Output of a DFT surrogate (not first-principles results).

## rutile-structured SiO₂(110)–CuAu(101) interface
ML-r2SCAN+rVV10 results
remark: this method failed a lab check
reversible work per unit area to separate the interface into two free surfaces: 0.76 J/m2

## amorphous In65Zn29Ti6 oxide
ML-r2SCAN+rVV10 results
remark: a learned potential made the glass
material density: 6.45 g cm⁻³

## Ni6Pd8In (P4/nbm)
ML-DFT-r2SCAN results
compression modulus: 176 GPa

## LaVAl (P-6m2)
ML-DFT-r2SCAN results
unscreened plasma frequency: 2.19 eV